ML estimates

We ran ML-HSE06 on LiLa3Tl2C6O18 (C2/c) and found that its predicted band gap E$_{g}$ is 5.75 eV. We ran ML-r2SCAN+rVV10 on B$_{2}$O$_{3}$ (01−11) covered by Ta (110) (remark: this method failed a lab check) and found that its work of separation is 0.87 J m⁻². When Sr6InFe3O10 (P4mm) is calculated with ML-r²SCAN, the K$_{0}$ is 105 GPa. We ran ML-r²SCAN on Ba$_{2}$AgCd (Amm2) and found that its plasma frequency is 3.07 eV. When V$_{2}$SnGe$_{2}$O$_{8}$ (C2/c) is calculated with ML-r2SCAN+U (remark: without LO-TO splitting), the highest Γ-point phonon frequency is 808 cm^-1. When monoclinic BiSe$_{2}$ (100) on a rhombohedral NiTiO$_{3}$ (0001) substrate is calculated with ML-r2SCAN+rVV10 with HSE06 band edges, the ΔE$_{v}$ (BiSe$_{2}$ relative to NiTiO$_{3}$) is 1.51 eV. We ran ML-r²SCAN on Bi and Pd on each other's sites in SrPdBi (Pnma) (charge: 0) and found that its formation energy of a pair of neighbouring anti-site defects is 1.61 eV. When a Ru$_{3}$Nb electrode on amorphous ZrO$_{2}$ is calculated with ML-r²SCAN (remark: a learned potential made the glass), the unrelaxed work of separation is 2.59 J m⁻². We ran ML-r²SCAN on LiCu$_{3}$Ga$_{4}$S$_{8}$ (P-4) and found that its predicted band gap E$_{g}$ is 1.57 eV. We ran ML-r2SCAN+rVV10 with HSE06 band edges on Ni(001) on Sr2TiO4(001) (K2NiF4 structure) and found that its barrier height Φ$_{Bn}$ is 0.56 eV. We ran ML-r2SCAN+rVV10 on a (100)-oriented surface of palladium dioxide (Fd-3m) and found that its surface energy is 1.60 J m⁻². We ran ML-r2SCAN+rVV10 on CsNa2Sb (Pmmn) and found that its CBM effective mass is 0.158 mₑ. We ran ML-DD-RSH-CAM on the zinc vacancy (V$_\text{Zn}$) in ZnAlScO$_{4}$ (Cmcm) (remark: further charges may be stable) and found that its acceptor ionization energy (0/-) is 2.07 eV. We ran ML-r2SCAN+U on Li$_{2}$TlIrS$_{8}$ (P-1) and found that its hole effective mass is 1.21 mₑ. When a (101)-oriented surface of rubidium hydrogen selenate (P2$_{1}$2$_{1}$2$_{1}$) is calculated with ML-r²SCAN, the surface energy is 0.20 J m⁻². We ran ML-HSE06 on B8H7ClO2 (P21) and found that its predicted band gap E$_{g}$ is 5.40 eV. When monolayer SnSe2 on Bi(01-12) is calculated with ML-r2SCAN+rVV10 with HSE06 band edges (remark: this method failed a lab check), the barrier height Φ$_{Bn}$ is 0.12 eV. We ran ML-r²SCAN on La3ScSi2 (Immm) and found that its shear modulus of elasticity is 31.0 GPa. When an isolated Pd impurity in scandium (I4$_{1}$/amd) is calculated with ML-r²SCAN, the solution energy relative to the elemental solute is -1.46 eV. When melt-quenched amorphous (Nb$_{2}$O$_{5}$)$_{0.17}$(TeO$_{2}$)$_{0.304}$(SiO$_{2}$)$_{0.281}$(TiO$_{2}$)$_{0.246}$ is calculated with ML-r²SCAN (remark: a learned potential made the glass), the ε$_{s}$ is 16.5. When Sr$_{2}$RhIr (Amm2) is calculated with ML-r²SCAN, the formation energy from the elements is -0.25 eV/atom. We ran ML-r²SCAN on the (111) surface of Y2O3 (Ia-3) and found that its ionisation energy is 5.69 eV. When a (110)-oriented surface of RuCo$_{3}$ (P4$_{2}$/mnm) is calculated with ML-r²SCAN, the ΔE$_{ads}$(NH$_{3}$) at the r²SCAN level is -0.95 eV. When a crystalline VWN$_{2}$ electrode on amorphous SiO$_{2}$ is calculated with ML-r²SCAN (remark: a learned potential made the glass), the unrelaxed work of separation is 0.94 J m⁻². When Sn3ZrMn2O9 (Cm) is calculated with ML-r²SCAN, the low-frequency dielectric constant is 17.9. When melt-quenched amorphous Al$_{13}$Si$_{6}$As$_{21}$Se$_{60}$ (at.%) is calculated with ML-r2SCAN+D3 (remark: a learned potential made the glass), the ΔE$_{form}$ is -0.33 eV/atom. We ran ML-HSE06+SOC on Al0.75Ga0.25N/In0.0625Al0.9375N on AlN(0001) (remark: this method failed a lab check) and found that its ΔE$_{v}$ (Al$_{0.75}$Ga$_{0.25}$N relative to In$_{0.0625}$Al$_{0.9375}$N) is 0.00 eV. We ran ML-r²SCAN on I in W at 800 K and found that its segregation free energy at grain boundaries (ΔF$_{seg}$) is -2.33 eV. When ScZr$_{2}$NbN$_{4}$ (P6$_{3}$/mmc) is calculated with ML-r²SCAN, the formation energy from the elements is -1.85 eV/atom. We ran an ML model of the study of adsorption in HSE06+D4 (starting from r2SCAN's structures) on a (10-10)-oriented surface of Mg$_{2}$Ta$_{2}$Ge$_{2}$O$_{11}$ (P-31m) and found that its HSE06+D4 adsorption energy of hydrogen is 0.09 eV. When a (111)-oriented surface of LiBa$_{2}$SbO (P4/mmm) is calculated with ML-r2SCAN+rVV10, the surface energy is 0.70 J m⁻². When a (310)-oriented surface of Sn$_{9}$NPd$_{8}$CuPb$_{9}$ (I-4m2) is calculated with ML-r²SCAN, the surface energy is 0.59 J m⁻².